Surrogate-model predictions

Formula & Method & Work of separation W$_{sep}$ [J m⁻²] \\
\hline
NiSi(111) on LaMg$_{2}$(100) & ML-predicted r2SCAN+rVV10 & 2.8 \\